Surrogate-model predictions

4H-SiC (P63mc), vacancy of C next to interstitial Cl by estimated HSE06 -> E_bind ((V_C-Cl_i)^0 from V_C^- + Cl_i^+, positive means attraction) 3.91 eV
hexagonal GaN, Hf-on-Ga substitution paired with a Mn-on-Ga substitution by estimated HSE06 -> E_bind (n-type limit, E_F = E_c, positive means attraction) 0.62 eV
GaInO4Zn (P2/m), Zn antisite on the Ga site paired with a Zn vacancy, ordered alloy by surrogate HSE06 (remark: shallow levels aren't counted) -> trap level E_t − E_v (0/2-) 1.62 eV
bixbyite In2O3 (Ia-3), C on O's site next to interstitial O by estimated HSE06 -> E_bind (neutral defects, positive means attraction) 3.83 eV
rutile SnO2 (P42/mnm), C on O's site next to interstitial Cu by estimated HSE06 -> E_bind (neutral defects, positive means attraction) 2.03 eV
α-Al2O3 (R-3c), Ca-on-Al substitution paired with an In-on-Al substitution by ML-HSE06 (remark: shallow levels aren't counted) -> trap level E_t − E_v (2+/+) 0.21 eV
rutile O2Ti, Ti-vacancy-assisted migration of Ti-site Be, charge state -6 by ML-estimated HSE06 -> migration barrier 1.42 eV
diamond (C), substitutional Al atom paired with N in an interstitial position by estimated HSE06 (remark: shallow levels aren't counted) -> trap level E_t − E_v (2+/+) 0.08 eV